The (111̄) surface plane of zinc pyroarsenate (C2/c) was studied in ML-RPBE, where its DFT (RPBE) adsorption energy for N* equals 3.07 eV. The (10-17) surface of ScHf2ZrTaC5 (R3m) was studied in ML-RPBE, where its CH₃ adsorption energy (RPBE) equals 0.38 eV. The (115) surface of Sc2NbTlAs2S4 (Amm2) was studied in ML-RPBE, where its DFT (RPBE) adsorption energy for O* equals 0.14 eV. The (010) surface of CoSbAs (P21/c) was studied in an ML model of the study of adsorption in HSE06 (starting from r2SCAN's structures), where its CO adsorption energy (HSE06) equals -1.36 eV. Within ML-RPBE, the (403̄) surface plane of ScZr₅C₆ (C2/m) is found to have a DFT (RPBE) adsorption energy for H* of -1.07 eV. Within ML-r²SCAN, the (111̄) surface plane of Ag₂ZnSnO₃S (Cm) is found to have a *NH₃ adsorption energy ΔE from r2SCAN of -1.25 eV. Within ML-r²SCAN, the (001) surface of Sr2ScTa3O11 (Immm) is found to have a hydrogen adsorption energy calculated with the r²SCAN functional of 0.97 eV. Within ML-r²SCAN, the (112̄3) surface plane of ErGa₃Ge₃ (R3̄) is found to have an oxygen adsorption energy calculated with the r²SCAN functional of -0.88 eV. Within ML-r²SCAN, the (112) surface of Au2Mg2Co (I4/mmm) is found to have a hydrogen adsorption energy calculated with the r²SCAN functional of -0.41 eV. Within ML-RPBE, the (100) surface plane of La₄SiTe₃ (Pm3̄m) is found to have a CO adsorption energy (RPBE) of -0.90 eV. The (100) surface of Li4AlRhO6 (C2) was studied in ML-RPBE, where its DFT (RPBE) adsorption energy for Cl* equals 0.04 eV. Within ML-r²SCAN, the (100) surface plane of Ba₄Pd₃ (I4̄3d) is found to have a *CO adsorption energy ΔE from r2SCAN of -1.36 eV.